Estimates from a network trained on simulations for known or invented materials.

With ML-r2SCAN+rVV10, we obtain for Ag24TcP7Te32 (P1) a hole mass of 1.40 mₑ.

Calculations on CaBiVO5 (P-1) with ML-r2SCAN yield a hole mass of 2.36 mₑ.

With ML-r2SCAN, we obtain for SrRhIO6 (P-31c) a hole mass of 7.8 mₑ.

Calculations on BaSe2F10 (C2/c) with ML-r2SCAN+rVV10 yield a hole mass of 6.0 mₑ.